Estimates for ideal, clean interfaces

According to ML-r2SCAN+rVV10, rhenium(0001) on scheelite-structured lead tungstate (001) (remark: this method failed a lab check: a work of adhesion's change between two substrates) has a work of interfacial separation per unit area of 1.03 J m⁻². According to ML-r2SCAN+rVV10, I4/mmm TiGa3(112) on I41/a CaWO4(001) (remark: this method failed a lab check: work of separation) has an interface separation energy of 0.96 J m⁻². At the ML-r2SCAN+rVV10 level, hexagonal LaGa2(0001) on top of ZrSi2-type hafnium digermanide (021) shows an interface separation energy of 2.48 J m⁻². According to ML-r2SCAN+rVV10, orthorhombic nickel germanide (101) on top of trigonal calcium iodide (0001) (remark: this method failed a lab check: work of separation) has an interface separation energy of 0.25 J m⁻². According to ML-r2SCAN+rVV10, hexagonal Pt2Ge(11-21) on top of orthorhombic scandium monogermanide (001) has an interface separation energy of 3.15 J m⁻². According to ML-r2SCAN+rVV10, cubic LaPd3(100) on top of fcc gold(100) has an interface separation energy of 3.35 J m⁻². According to ML-r2SCAN+rVV10, C40 tantalum digermanide (10-10) on top of cubic osmium monosilicide (110) (remark: this method failed a lab check: work of separation) has an interface separation energy of 3.55 J m⁻². According to ML-r2SCAN+rVV10, Cmcm YGe(001) on Pnma Nb2C(100) has an interface separation energy of 2.6 J m⁻².